These calculated values have been blurred a little, so none is exact.

The approximate HSE06+SOC barrier height for holes going from Cd0.625Mg0.375Se to ZnTe for Cd0.625Mg0.375Se/ZnTe on CdS0.6875Te0.3125(001) is -1.0 eV.
Going by approximate HSE06+SOC, the barrier height for holes going from Al0.4375Ga0.5625As0.9375Sb0.0625 to In0.125Al0.875As for Al0.4375Ga0.5625As0.9375Sb0.0625/In0.125Al0.875As on In0.125Al0.875As(001) should be 0.38 eV.
System: β-Al1.25In0.25Ga0.5O3/β-AlGaO3 on β-Ga2O3(010) (remark: this method failed a lab check: barrier for holes); functional: approximate dielectric-dependent hybrid+SOC; barrier height for holes going from β-Al1.25In0.25Ga0.5O3 to β-AlGaO3: about -0.10 eV.
Approximate HSE06+SOC | GaAs1−xPx (x = 0.5)/GaAs on GaAs(001) | barrier height for holes going from GaAs0.5P0.5 to GaAs | about -0.30 eV
Method: approximate HSE06+SOC; property: barrier height for holes going from In0.5Al0.5As0.8125Sb0.1875 to In0.0625Al0.875Ga0.0625As; structure: In0.5Al0.5As0.8125Sb0.1875/In0.0625Al0.875Ga0.0625As on InP(110); value: 0.45 eV.
Entry for Si1−xGex (x = 0.4375)/Si on Si(110): approximate HSE06+SOC barrier height for holes going from Si0.5625Ge0.4375 to Si = 0.42 eV.
The entry for Hg0.125Cd0.875Te/CdTe on Cd0.1875Mg0.8125Te(001) records the approximate HSE06+SOC barrier height for holes going from Hg0.125Cd0.875Te to CdTe as about 0.08 eV.
Here the barrier height for holes going from BaTiO3 to K0.5Ag0.5SbO3 for BaTiO3/KxAg1−xSbO3 (x = 0.5) on SrTiO3(001) is given by approximate dielectric-dependent hybrid+SOC as -0.21 eV.
The barrier height for holes going from In0.875Ga0.125As0.1875P0.8125 to In0.625Ga0.375As0.8125P0.1875 obtained with approximate HSE06+SOC for In0.875Ga0.125As0.1875P0.8125/In0.625Ga0.375As0.8125P0.1875 on InP(001) is about -0.11 eV.
Going by approximate dielectric-dependent hybrid+SOC, the barrier height for holes going from PbZr0.75Sn0.25O3 to BiInO3 for PbZrxSn1−xO3 (x = 0.75)/BiInO3 on PbZr0.75Sn0.25O3(001) should be 0.0 eV.
The table lists the approximate HSE06+SOC barrier height for holes going from In0.6875Al0.3125As0.5625P0.4375 to In0.625Al0.375As0.75P0.25 for In0.6875Al0.3125As0.5625P0.4375/In0.625Al0.375As0.75P0.25 on InP(001) as -0.1 eV.
Note that the approximate dielectric-dependent hybrid+SOC barrier height for holes going from β-Al1.5In0.25Ga0.25O3 to β-Al0.75Ga1.25O3 for β-Al1.5In0.25Ga0.25O3/β-Al0.75Ga1.25O3 on β-Al0.75Ga1.25O3(−201) (remark: this method failed a lab check: barrier for holes) is about 0.12 eV.
